# Predictions of a model fitted to DFT for real and hypothetical materials (not simulated directly)

With ML-r2SCAN+U, we obtain for Sr₂Fe₃CuO₆ [Pc] a modulus of rigidity (G) of 35 GPa. With ML-DFT-PBEsol, we obtain for ScZnNi₂Pd₄ [Ibam] a modulus of rigidity (G) of 58 GPa. Calculations on DyZnAsO [P-1] with ML-DFT-r2SCAN yield a modulus of rigidity (G) of 43 GPa. Calculations on NaHf₂H₆ [I4/mmm] with ML-DFT-r2SCAN yield a modulus of rigidity (G) of 46 GPa. Calculations on CdInPSe [R3m] with ML-DFT-r2SCAN yield a modulus of rigidity (G) of 24 GPa. Calculations on Cs₂Sm₃Zn₁₅Pt₁₀ [P6/mmm] with ML-DFT-r2SCAN yield a modulus of rigidity (G) of 24 GPa. Calculations on In₃Al [R-3m] with ML-DFT-r2SCAN yield a modulus of rigidity (G) of 10 GPa. Calculations on TiNb₃V₈B₈C₄ [Cmmm] with ML-DFT-r2SCAN yield a modulus of rigidity (G) of 209 GPa. Calculations on AgNiAlF₆ [P-3] with ML-r2SCAN+U yield a modulus of rigidity (G) of 21 GPa. Calculations on YSb7(PO4)8 [Cm] with ML-DFT-r2SCAN yield a modulus of rigidity (G) of 29 GPa. With ML-DFT-r2SCAN, we obtain for Sr2ScO2(AlO3) [Pbam] a modulus of rigidity (G) of 68 GPa. With ML-DFT-r2SCAN, we obtain for Y₃Sc₂AlSn₄Au₆ [P4/mmm] a modulus of rigidity (G) of 37 GPa. With ML-DFT-PBEsol, we obtain for NiCuPt₃ [P3m1] a modulus of rigidity (G) of 92 GPa. With ML-r2SCAN+rVV10, we obtain for AgSn₂₁Pt₇O₃₆ [I-43m] a modulus of rigidity (G) of 42 GPa. Calculations on Cs2Rb2TaClO4 [C2221] with ML-r2SCAN+rVV10 yield a modulus of rigidity (G) of 10 GPa. Calculations on Sm₃ONTe₂ [Pnma] with ML-DFT-r2SCAN yield a modulus of rigidity (G) of 29 GPa. With ML-DFT-r2SCAN, we obtain for Zn₉CuAu₂O₉ [Cm] a modulus of rigidity (G) of 28 GPa. With ML-DFT-r2SCAN, we obtain for Sr₂Zr₃GePtO₁₂ [P-4m2] a modulus of rigidity (G) of 66 GPa. With ML-r2SCAN+rVV10, we obtain for V₆SbP [Pmna] a modulus of rigidity (G) of 106 GPa. Calculations on RhPtAl₂ [P4/mmm] with ML-DFT-r2SCAN yield a modulus of rigidity (G) of 69 GPa. With ML-DFT-r2SCAN, we obtain for Sr₅AgO₆ [C2/m] a modulus of rigidity (G) of 47 GPa. Calculations on Sc₆Ti₂₀WC₂₆ [P2/m] with ML-DFT-r2SCAN yield a modulus of rigidity (G) of 173 GPa. With ML-r2SCAN+U, we obtain for CrV₆O₁₅ [P1] a modulus of rigidity (G) of 45 GPa. Calculations on Ag2BePbTeSe3 [P1] with ML-r2SCAN+rVV10 yield a modulus of rigidity (G) of 14 GPa. With ML-DFT-r2SCAN, we obtain for AgSm₃Ti₂Sb₂O₁₄ [P2/c] a modulus of rigidity (G) of 74 GPa. Calculations on KSr3IrO6 [R-3c] with ML-DFT-r2SCAN yield a modulus of rigidity (G) of 50 GPa. Calculations on ZrMn₂NZn₄Ga₂ [P4/mmm] with ML-DFT-r2SCAN yield a modulus of rigidity (G) of 65 GPa. With ML-DFT-r2SCAN, we obtain for Pu2Al4InGa [P1] a modulus of rigidity (G) of 48 GPa. With ML-DFT-r2SCAN, we obtain for NdErAgHg₃ [R3m] a modulus of rigidity (G) of 26 GPa. With ML-DFT-r2SCAN, we obtain for Sr₄AgAu₃ [Pmm2] a modulus of rigidity (G) of 18 GPa. Calculations on Sr₅V₃O₁₂F [P6₃/m] with ML-r2SCAN+rVV10 yield a modulus of rigidity (G) of 35 GPa. Calculations on CrRh [Pmma] with ML-DFT-r2SCAN yield a modulus of rigidity (G) of 93 GPa.